Predictions of a model fitted to DFT (not first-principles results)

In₀.₅₆₂₅Ga₀.₄₃₇₅As₀.₆₂₅P₀.₀₆₂₅Sb₀.₃₁₂₅–Hg₀.₁₂₅Mg₀.₈₇₅S₀.₁₂₅Se₀.₈₇₅ heterointerface, strained to Hg₀.₄₃₇₅Cd₀.₅₆₂₅S (110)
functional: ML-HSE06 + spin-orbit coupling
remark: this method failed a lab check
band offset VBM(In₀.₅₆₂₅Ga₀.₄₃₇₅As₀.₆₂₅P₀.₀₆₂₅Sb₀.₃₁₂₅) − VBM(Hg₀.₁₂₅Mg₀.₈₇₅S₀.₁₂₅Se₀.₈₇₅): 1.90 eV

amorphous Si75La15Mg10 oxide
functional: an ML model of a learned potential
mass density ρm: 2.93 g/cm3

amorphous Ge77Zn23 oxide
functional: ML-r2SCAN+rVV10
remark: a learned potential made the glass
E_form: -1.69 eV/atom

non-crystalline Fe₅₄P₂₁Si₂₅
functional: ML-DFT (r2SCAN)
remark: a learned potential made the glass
material density: 6.16 g/cm3

P4/nmm LiOH(001) on P4/nmm BaHfN2(001), fit 2
functional: ML-r2SCAN+rVV10 with HSE06 band edges
band offset VBM(LiOH) − VBM(BaHfN₂): -3.98 eV

Sc2V2C3 (C2/m)
functional: ML-DFT (PBEsol)
electrical resistivity at 300 K: 32.4 μΩ-cm

PaNbPb2O7 (Pbcn)
functional: ML-hybrid DFT (HSE06)
remark: without LO-TO splitting
maximum zone-center phonon frequency (no LO-TO splitting): 852 cm-1

Hf₄Ti₂Si₃Ni₆ (No. 15)
functional: ML-DFT (r2SCAN)
formation energy from the elements: -0.71 eV/atom

InYAsP (R3m)
functional: ML-DFT (r2SCAN)
remark: without LO-TO splitting
maximum zone-center phonon frequency (no LO-TO splitting): 290 cm-1

LaCoNiAs2 (P4/nmm)
functional: ML-r2SCAN, quasi-harmonic to first order
average linear CTE at room temperature (r2SCAN): 13.2 ppm/°C

RaSnO₃ (No. 221)
functional: ML-DFT (r2SCAN)
high-frequency dielectric constant ε∞ (r2SCAN): 4.57

Ag2CdSiSe4 (I-42m)
functional: ML-GW (G0W0@r2SCAN)
predicted bandgap: 1.41 eV

Zn₂CuNi₃Ru₃Rh₃ (No. 164)
functional: ML-DFT (r2SCAN)
plasma frequency: 3.97 eV

CuIn₃P₂Te₂ (No. 115), Mg_In
functional: ML-hybrid DFT (HSE06)
remark: further charges may be stable
(0/-1) acceptor level above the valence band: 0.05 eV

Y3Hf3Zr10N14 (Cc)
functional: ML-DFT (PBEsol)
K0: 229 GPa

SrHfF₆ (No. 71)
functional: ML-DFT (r2SCAN)
remark: without LO-TO splitting
maximum zone-center phonon frequency (no LO-TO splitting): 588 cm-1

Si impurity in HCP Co at T = 800 K
functional: ML-DFT (r2SCAN)
ΔG_seg at grain boundaries: -0.25 eV

Ag₂GaAlSe₄ (No. 82), Si_Ga
functional: ML-DD-RSH-CAM
remark: further charges may be stable
(+1/0) donor level above the valence band: 2.32 eV

Ti8V4C21 (P21/c)
functional: ML-DFT (r2SCAN)
predicted bandgap: 0.00 eV

nickel antimonate (No. 162)
functional: ML-hybrid DFT (HSE06)
predicted bandgap: 3.64 eV

Fddd Sc2Se3(001) on F-43m SiGe(110)
functional: ML-r2SCAN+rVV10
remark: this method failed a lab check
work of separation (WoS): 1.25 J/m^2

HgZnTeS(112̄0) slab (No. 160)
functional: ML-r2SCAN+rVV10
electron work function: 4.93 eV

MnO2 (Pa-3), (111) surface
functional: ML-DFT (r2SCAN)
VBM depth below vacuum: 7.43 eV

bcc copper, dilute limit of Ag doping
functional: ML-DFT (r2SCAN)
impurity solution energy relative to its pure element: 0.66 eV